Estimated by a model fitted to DFT

Compound & Functional & Remark & Result \\
\hline
P4/nmm ZrS(001) on P21/m NbSe3(001) & estimated r2SCAN+rVV10 & - & work of interfacial separation 0.57 J/m² \\
TiO2(110) [P4_2/mnm] deposited on InGaSb2(100) [P-4m2] [zincblende (110)] & estimated r2SCAN+rVV10 & - & work of interfacial separation 0.65 J/m² \\
Pt2Te3(0001) [R-3m] deposited on YTaO4(010) [P2/c] & estimated r2SCAN+rVV10 & this method failed a lab check: work of separation & work of interfacial separation 0.38 J/m² \\
Pnma Ir2Si(001) on P6/mmm NbB2(0001) & estimated r2SCAN+rVV10 & - & work of interfacial separation 5.42 J/m² \\
NiAl(110) on orthorhombic perovskite-type LaInO3(100) & estimated r2SCAN+rVV10 & this method failed a lab check: a work of adhesion's change between two substrates & work of separation (WoS) 1.67 J/m² \\
Rb2O(100) [Fm-3m] deposited on YPO4(110) [I4_1/amd] & estimated r2SCAN+rVV10 & - & work of interfacial separation 0.33 J/m² \\
Ta2GaC(0001) [P6_3/mmc] deposited on ZrNi3(10-10) [P6_3/mmc] & estimated r2SCAN+rVV10 & - & work of interfacial separation 5.39 J/m² \\
Hf5Al3N(10-10) [P6_3/mcm] deposited on Cu2SiSe3(010) [Cc] & estimated r2SCAN+rVV10 & this method failed a lab check: work of separation & work of interfacial separation 2.12 J/m² \\